* KCuNpS3 [I4/mmm]: ML-r²SCANh electronic dielectric constant 5.73
* Na2BaSi2O6 [P21]: ML-r²SCANh electronic dielectric constant 2.52
* K2LiBe2F7 [P-421m]: ML-DFT-HSE06 electronic dielectric constant 1.86
* LiCdPS4 [I-4]: ML-r²SCAN and r²SCAN+rVV10 electronic dielectric constant 4.56
* Ga27P25N2 [P1]: ML-DFT-r2SCAN electronic dielectric constant 9.6
* DyWO4Br [P-1]: ML-DFT-HSE06 electronic dielectric constant 3.45
* Mo3Si2O13 [P-1]: ML-r²SCAN+U electronic dielectric constant 3.92
* ZrTe2O8 [C2/c]: ML-r²SCAN+U and HSE06 electronic dielectric constant 3.90
* Ag4CdSn2Se7 [Cc]: ML-DFT-HSE06 electronic dielectric constant 7.76
* Al5As3S3 [Pmm2]: ML-DFT-HSE06 electronic dielectric constant 6.04
* Tl2YSb4O12Cl [C2]: ML-DFT-r2SCAN electronic dielectric constant 4.21
* SrNi2V2O8 [P-42m]: ML-r²SCAN+U and HSE06 electronic dielectric constant 3.93
* Sr10Sn2S9O3 [Cc]: ML-r²SCAN and r²SCAN+rVV10 electronic dielectric constant 5.04
* Ti3SnO8 [P2/m]: ML-r²SCANh electronic dielectric constant 5.56
* Li10BRhO8 [P2/c]: ML-DFT-r2SCAN high-frequency dielectric constant ε_∞ (r2SCAN) 3.38
* HfZr2Si4Ge2O18 [P-1]: ML-DFT-r2SCAN electronic dielectric constant 3.59